# Surrogate-model predictions for known or invented materials

Ba2Rh3CoSb4 (P-4m2) was studied in ML-HSE06, where its predicted E_gap equals 0.0 eV. Within ML-r²SCAN, the Sc-Ir-Zn compound Sc3IrZn2 (Cmmm, #65) is found to have a ΔHf of -0.7 eV atom⁻¹. The H_i defect in ordered Ga0.5Al0.5Te (R3m, #160) was studied in an ML model of the study of a defect (r2SCAN+rVV10, against HSE06's band edges) (remark: further charges may be stable), where its mid-gap defect formation energy in the most favourable chemical-potential limit equals 1.2 eV. Mo4ZnGeC2 (P-6m2) was studied in ML-r²SCAN, where its bulk modulus B equals 221 GPa. Mg4In2Pd3Au (Immm) was studied in ML-r²SCAN, where its ΔHf equals -0.6 eV atom⁻¹. Within ML-r²SCAN, glassy B-Al-O-N (cation ratio B:Al = 92:8, N/(N+O) = 0.32) (remark: a learned potential made the glass) is found to have a static relative permittivity of 4.4. Within ML-r2SCAN+D3, glassy Ge–As–Te–Se (13 at.% Ge, 49 at.% As, 25 at.% Te and 13 at.% Se) (remark: a learned potential made the glass) is found to have a formation energy of 0.1 eV atom⁻¹. SrIrO3 (strontium iridium oxide) (Cmcm, #63) was studied in ML-r²SCAN, where its bulk modulus B equals 173 GPa. the Ta(Y) alloy at 800 K was studied in ML-r²SCAN, where its free energy change per solute atom on segregation from the bulk to grain boundaries equals -0.9 eV. Within ML-r2SCAN+rVV10 with HSE06 band edges, In on Cd's site in Cd2TeSe (P-4m2) (remark: further charges may be stable) is found to have a charge-state transition level (+/0) referenced to the VBM of 1.3 eV. Within an ML model of a dielectric-dependent hybrid + spin-orbit coupling, the SrTiO3/LaGaxSc1−xO3 (x = 0.25) heterojunction on a (001) SrTiO3 substrate (remark: this method failed a lab check) is found to have a valence-band edge of the first layer above that of the second layer of 0.3 eV. Ti (0001) deposited on W-ended WC (0001) (tungsten carbide structure) was studied in ML-r2SCAN+rVV10 (remark: this method failed a lab check), where its work of separation equals 5.3 J m-2. glassy SiTaSrOx (Si:Ta:Sr = 48:38:14) was studied in ML-r²SCAN (remark: a learned potential made the glass), where its formation energy equals -3.0 eV atom⁻¹. Within ML-r2SCAN with HSE06 band edges, AlGaSb2 (001) contacted by TiB2 (remark: this method failed a lab check) is found to have a barrier height ΦBn of 0.5 eV. 1L Sb2Te3 on a Cd (10-10) electrode was studied in ML-r2SCAN+rVV10, where its energy per unit area to separate the interface into unrelaxed slabs equals 0.5 J m-2. Within ML-r2SCAN with HSE06 band edges, AlGaN2 (0001) contacted by ZrVSi (remark: this method failed a lab check) is found to have a barrier height ΦBn of 0.9 eV.